Learned estimates of DFT results for materials that may not exist:

When Cu3Au(111) bonded to rutile-type MgF2(110) is calculated with ML-r2SCAN+rVV10 with HSE06 band edges, the n-type Schottky barrier height is 3.07 eV. We ran an ML model of a dielectric-dependent hybrid with spin–orbit coupling on β-Al0.75In0.5Ga0.75O3/β-Al0.25Ga1.75O3 on β-Al0.25In0.25Ga1.5O3(−201) (remark: this method failed a lab check) and found that its barrier height for electrons going from the first layer to the second layer is -0.12 eV. When monolayer PbI2 on PdTe2 is calculated with ML-r2SCAN+rVV10 with HSE06 band edges (remark: this method failed a lab check), the n-type Schottky barrier height is 0.51 eV. When TiZn4GeO8 in Cmm2 is calculated with ML-r²SCAN, the r2SCAN-calculated ε_inf is 4.41. When AgHg2PdF8 (silver mercury palladium fluoride) in P2/m is calculated with ML-r²SCAN (remark: without LO-TO splitting), the highest phonon wavenumber at q = 0 (without LO–TO splitting) is 505 cm-1. We ran ML-r²SCAN on Ba3Fe2CoSi3 (barium iron cobalt silicide) in Pnnm and found that its estimated E_gap is 0.00 eV. We ran ML-r²SCAN on the (111) surface of Zr5TiIn4 in P4/mmm and found that its work function Φ is 4.02 eV. When the NaNbO3/K0.5Ag0.5NbO3 heterojunction grown on PbTiO3(001) is calculated with an ML model of a dielectric-dependent hybrid with spin–orbit coupling (remark: this method failed a lab check), the barrier height for holes going from the first layer to the second layer is -0.47 eV. When F-43m NiMnSb(110) on top of P-3c1 Mg4Nb2O9(0001) is calculated with ML-r2SCAN+rVV10 with HSE06 band edges (remark: this method failed a lab check), the n-type Schottky barrier height is 2.08 eV. We ran ML-r2SCAN+rVV10 on Pt5Pb5Se3S2 in P4mm (remark: without LO-TO splitting) and found that its highest phonon wavenumber at q = 0 (without LO–TO splitting) is 305 cm-1. When a beryllium silicon nitride(100) slab in Pna2_1 (from the bulk band edges) is calculated with ML-HSE06, the ionisation energy is 7.49 eV. When P63/mmc Os(0001) on F-43m BeS(110) is calculated with ML-r2SCAN+rVV10 with HSE06 band edges (remark: this method failed a lab check), the n-type Schottky barrier height is 1.45 eV. When the ZrNi2Ga/GaAs(001) interface is calculated with ML-r2SCAN with HSE06 band edges (remark: this method failed a lab check), the n-type Schottky barrier height is 0.47 eV. When Be0.6Ga0.4O1.2 in contact with Si is calculated with ML-r2SCAN with hybrid band edges (remark: a learned potential made the glass; this method failed a lab check), the barrier height for electrons going from the semiconductor to the insulator is 0.84 eV. When a neutral As vacancy in ZnSnAs2 in I-42d (As-rich) is calculated with ML-r²SCAN, the energy of formation is 1.96 eV. When the La-Zr-Bi compound LaZr2Bi in Cmcm is calculated with ML-r²SCAN, the room-temperature resistivity is 84 μΩ·cm. We ran ML-r²SCAN on the (0001) surface of AgCrSe2 in P63/mmc and found that its surface energy per unit area is 0.54 J/m². When a neutral Pd vacancy in Mg-La-Pd compound Mg5La2Pd17 in P3m1 (Pd-rich conditions) is calculated with ML-r²SCAN, the energy of formation is 0.57 eV. When Cs4HgCl6 (cesium mercury chloride) in P4/mnc is calculated with ML-r2SCAN+rVV10, the hole effective mass mp* is 3.12 m0. When a-Ta2O5–In2O3–TiO2–HfO2 (27.4 mol% Ta2O5, 20.7 mol% In2O3, 40 mol% TiO2, 11.9 mol% HfO2) is calculated with ML-r2SCAN with HSE06's shift (remark: a learned potential made the glass; this method failed a lab check), the estimated optical band gap Eg from the Tauc plot is 4.25 eV. When Mn14CoSiGe4 in Pmm2 is calculated with ML-r²SCAN, the E_f is -0.15 eV per atom. We ran ML-r2SCAN+rVV10 on a pair of As_P and P_As antisite defects in Ga2PAs in P-4m2 (charge: 0) and found that its ΔE for site exchange of a nearby atom pair is 0.01 eV. When P-62m Pd2Si(0001) on top of P4/nmm NaMgAs(001) is calculated with ML-r2SCAN+rVV10 with HSE06 band edges (remark: this method failed a lab check), the n-type Schottky barrier height is 0.74 eV. We ran ML-r2SCAN+rVV10 on In65As21Ge14 amorphous alloy (remark: a learned potential made the glass) and found that its formation energy per atom (E_form) is -0.03 eV per atom. When Sc5Si3 on GaSb(001) is calculated with ML-r2SCAN with HSE06 band edges (remark: this method failed a lab check), the n-type Schottky barrier height is 0.27 eV. When YNiBW4C3 in Pmmn is calculated with ML-r²SCAN, the bare plasma frequency ωpl is 2.86 eV. When R-3m Bi(0001) on top of P-3m1 CaMg2N2(0001) is calculated with ML-r2SCAN+rVV10 with HSE06 band edges (remark: this method failed a lab check), the n-type Schottky barrier height is 2.76 eV. We ran ML-r²SCAN on the (100) face of La2MgSnN (lanthanum magnesium tin nitride) in P4/mmm and found that its surface energy per unit area is 0.84 J/m². When NbCuP2 (niobium copper phosphide) in Pnma is calculated with ML-r2SCAN+rVV10, the bare plasma frequency ωpl is 3.02 eV. We ran an ML model of a dielectric-dependent hybrid with spin–orbit coupling on β-AlGaO3/β-Al0.75Ga1.25O3 on β-In0.25Ga1.75O3(010) (remark: this method failed a lab check) and found that its barrier height for holes going from the first layer to the second layer is -0.03 eV. When BaCu on amorphous ZrO2 with 7 O/nm² between them is calculated with ML-r²SCAN (remark: a learned potential made the glass), the work of separation with slabs frozen at the interface geometry is 2.92 J/m². We ran ML-r2SCAN+rVV10 on Cs2Hg(TeO3)2 in P-3m1 and found that its bulk elastic modulus is 34.6 GPa.